ML estimates for materials that may not exist (not calculations):

Y2Mg5Ga2Ge4O19 (P-3, no. 147) / ML-r2SCAN shifted to the HSE06 gap / long-wavelength refractive index: 1.8
Rb3Li2Pa2Ga3Cl20 (P21/c, no. 14) / ML-r2SCAN+rVV10 shifted to the HSE06 gap / long-wavelength refractive index: 1.7
Fr3CsH8I4 (P-1, no. 2) / ML-r2SCAN+rVV10 shifted to the HSE06 gap / long-wavelength refractive index: 1.7
Ba2Ag2Be2S5 (C2/m, no. 12) / ML-r2SCAN shifted to the HSE06 gap / long-wavelength refractive index: 2.4
C10H11ClO4 (P-1) / ML-r2SCAN+rVV10 shifted to the HSE06 gap / long-wavelength refractive index: 1.7
sodium copper trifluoride (Cc, no. 9) / ML-r2SCAN shifted to the HSE06 gap / long-wavelength refractive index: 1.51
AsTeSe (C2/m) / ML-r2SCAN+rVV10 shifted to the HSE06 gap / long-wavelength refractive index: 4.6
Cs2TlAlTe4 (I-42m) / ML-r2SCAN+rVV10 shifted to the HSE06 gap / long-wavelength refractive index: 2.6